| formula | space group | system | functional | result |
|---|---|---|---|---|
| monoclinic Ca₃La₂Pt₂ | C2/m, No. 12 | - | ML-r2SCAN | spectral reflectance R(λ) at 450 nm 43 % |
| monoclinic ordered Cu₄Sb₂TeSe₁.₅S₄.₅N₂ | C2/c, No. 15 | T = 300 K | ML-r2SCAN+rVV10 | isochoric volumetric heat capacity 1.9 MJ/(m³ K) |